Estimates, from a fitted model

For each compound: ML-estimated band gap energy [electron volts]; ML-estimated Debye temperature θ_D [K]; ML-estimated thermal conductivity [W m⁻¹ K⁻¹]
LiBeB₀.₉₇V₀.₀₃O₃ is 4.1, 710, 7.8
Ba₄Sb₃Se₈Cl is 1.5, 190, 0.56
AsOI is 2.5, 160, 2.01
Sb₃Se₄Br is 1.3, 160, 0.74
AgP₂Se₆ is 1.8, 160, 1.33
Cu₁.₀₈Na₀.₇₂Se is 1.5, 220, 1.38
Ca₅Al₁₄O₂₆ is 7.0, 700, 5.7
Sr₃AsN is 1.2, 310, 1.92
Rb2CuBr4 is 1.7, 130, 0.85
Pca2₁ V₂K₄S₁₁ is 1.8, 220, 1.28
Mo0.98Sn0.02S2 is 1.8, 310, 69
Pb0.87Sn0.13S is 0.60, 200, 0.89
GaAs₀.₀₂P₀.₉₈ is 2.2, 440, 49.4
Fe1.79Ga0.21O3 is 2.3, 570, 7.6
I4̄2d CuGa₂LiS₄ is 3.0, 370, 4.18
Cd₂BiV₀.₄Ta₀.₆O₆ is 2.8, 300, 1.02
K2H3C3N3O4 is 5.0, 300, 1.61
Ga₅Cd₄KS₁₂ is 2.9, 240, 1.67
AlLi9S6 is 4.3, 480, 3.42
Al₀.₂B₀.₈N is 6.0, 1300, 36.9
NdV₀.₂₅P₀.₇₅O₄ is 3.6, 450, 2.95
Ga₂NbNaTe₄Se₄ is 1.2, 190, 0.68
SnIn₂Li₂Se₆ is 2.1, 200, 1.75
Cs2InSe4 is 2.0, 130, 0.485